Estimated by a model fitted to DFT

{"compound": "HfZrO4", "space_group": "Pc", "system": "interstitial Fe and interstitial Na side by side, an ordered alloy", "method": "ML-estimated HSE06", "remark": "shallow levels aren't counted", "transition level above valence band (+5/+4) [eV]": 0.87}